Machine-learning estimates, not calculations

[estimated r2SCAN+rVV10] ZnO(11-20) grown on ThCu2P2(10-11): W_sep = 1.51 J/m2
[estimated r2SCAN+rVV10] Au(100) grown on KDyS2(0001) (remark: this method failed a lab check: work of separation): W_sep = 0.39 J/m2
[estimated r2SCAN+rVV10] Ni(001) on Sc2Si2O7(110) (thortveitite structure) (remark: this method failed a lab check: a work of adhesion's change between two substrates): W_sep = 1.21 J/m2
[estimated r2SCAN+rVV10] Fm-3m Ag(111) on P-31c Ti6O(0001): W_sep = 3.51 J/m2
[estimated r2SCAN+rVV10] TiIr3(111) grown on AlF3(0001) (remark: this method failed a lab check: work of separation): W_sep = 0.82 J/m2
[estimated r2SCAN+rVV10] P63/mmc Ti3SiC2(0001) on I4/mmm XeF2(101) (remark: this method failed a lab check: work of separation): W_sep = 6.48 J/m2
[estimated r2SCAN+rVV10] NbTe4(110) grown on CsH(100) (remark: this method failed a lab check: work of separation): W_sep = 0.21 J/m2
[estimated r2SCAN+rVV10] CaPdF6(01-12) grown on Zn2PN3(100): W_sep = 1.02 J/m2
[estimated r2SCAN+rVV10] Pd(111) bonded to LiAlO2(100) (γ-LiAlO2 type) (remark: this method failed a lab check: a work of adhesion's change between two substrates): W_sep = 0.73 J/m2
[estimated r2SCAN+rVV10] R-3m RbHoS2(0001) on I222 Ag2BaSnS4(100): W_sep = 0.26 J/m2
[estimated r2SCAN+rVV10] Pd13Te3(100) grown on NiSb2(101): W_sep = 2.34 J/m2
[estimated r2SCAN+rVV10] CdSnAs2(110) grown on GaSb(110): W_sep = 1.38 J/m2
[estimated r2SCAN+rVV10] NiSi2(110) grown on HfB2(0001): W_sep = 4.43 J/m2
[estimated r2SCAN+rVV10] Ta2Si(101) grown on RbTbS2(10-14) (remark: this method failed a lab check: work of separation): W_sep = 1.39 J/m2
[estimated r2SCAN+rVV10] Be(0001) bonded to ZrO2(001) (baddeleyite structure) (remark: this method failed a lab check: a work of adhesion's change between two substrates): W_sep = 1.56 J/m2
[estimated r2SCAN+rVV10] P6/mmm HfB2(0001) on R3m KNO3(11-20) (remark: this method failed a lab check: work of separation): W_sep = 4.84 J/m2